We used a machine-learned model to estimate what the named method would give for every value below; these are not calculations or measurements. Some random noise has been added.

As for a pair made of Cu at the In position and Hf at the Ga position in CuAu-type InGaAs2 (ordered arrangement of the alloy atoms), the E_bind (positive = bound) for neutral pair from neutral constituents with ML-DFT-HSE06 comes out at 1.1 eV.
With exchange and correlation described by ML-DFT-r2SCAN, the relaxed separation work for NiAl (110) on Ti$_{2}$N (110) with Cl at a coverage of 0.08 ML trapped beneath the film (remark: not checked against measurements) is 1.3 J/m2.
ML-DFT-HSE06 predicts the association energy for neutral defects (energy cost of separating the pair) for the Ag_i–Sb_Si center in 3C-SiC to be 0.5 eV.
Q: What is the ML-DFT-HSE06 capture energy (drop in energy on adding one neutral interstitial to the neutral cluster) for elemental silicon-I containing the Pt_i defect attached to a single Be3V defect? A: 3.1 eV.
With the ML-DFT-HSE06 functional, the total binding energy (neutral cluster relative to all its separate neutral parts, positive if bound) for a vacant site bordered by two Ga and one Bi in substitutional positions in diamond cubic Si (Fd-3m) works out to about 4.7 eV.
Q: What is the ML-DFT-r2SCAN bulk-to-interface segregation energy for the BaSi$_{6}$/Si (100) heterointerface hosting a single O interstitial (remark: an idealized interface)? A: -1.8 eV.
In ML-DFT-r2SCAN, the separation energy per unit area (after relaxation, impurity kept on the side that minimizes the energy) associated with the Fe (110)/BaO-terminated BaTiO$_{3}$ (001) junction incorporating 5.3e14 Cl atoms per square centimetre (remark: not checked against measurements) is 0.1 J/m2.
The ML-DFT-HSE06 attachment energy (one extra neutral interstitial joining a neutral cluster, positive if bound) for interstitial Fe attached to a monovacancy with two Sn substituted in its first shell in diamond-cubic germanium is 2.56 eV.
Within the ML-DFT-HSE06 approximation, the pair stabilization energy (energy saved by combining two neutral defects into a neutral complex) for one Li atom adsorbed on the sheet and an added Au atom on top of the layer in adjacent positions in the 1L-WSe$_{2}$ lattice takes the value about 2.32 eV.
Estimated pair binding energy (neutral pair from neutral constituents, > 0 is attractive) for the Nb–W complex (Nb$_{Ge}$–W$_{Si}$) in zincblende Si$_{0.5}$Ge$_{0.5}$ (ordered alloy structure) (ML-DFT-HSE06): 2.16 eV.
ML-DFT-r2SCAN puts the minimum segregation energy (interface minus semiconductor interior, at the most favourable site) for the Cl interstitial sitting between the Ta (bcc) film and the SiGe (110) surface (remark: an idealized interface) at about -1.81 eV.
In the ML-DFT-HSE06 description of the 1NN complex of the Sc_Mo substitutional defect with an added Ta atom on top of the layer in 1L-MoSe$_{2}$, the neutral-pair binding energy (positive when the pair is more stable than its separate neutral parts) is about 1.4 eV.
Turning to Sc_Ge-Sn_Si in zinc-blende SiGe (chemically ordered alloy), the ML-DFT-HSE06 binding energy of the complex (neutral pair from neutral constituents, isolated defects minus complex) amounts to 0.5 eV.
Applied to the Bi_Si substitutional defect at the interface of SiGe (100) with an overlayer of NiAs (NiAs type) (remark: an idealized interface), ML-DFT-r2SCAN gives the bulk-to-interface transfer energy (dopant energy at the best interface site minus that in the semiconductor) as -1.4 eV.
When a chlorine substitutional on fluorine paired with the nitrogen interstitial (Cl_F–N_i) in cubic CaF2 (calcium fluoride) (Fm-3m) is treated with ML-DFT-HSE06, the pair binding energy (neutral pair from neutral constituents, positive if bound) is about 0.22 eV.
